formula  symmetry  functional  heat of formation [eV atom⁻¹]
BaSrOs4Se4  P31m, No. 157  ML-DFT (r2SCAN)  -0.68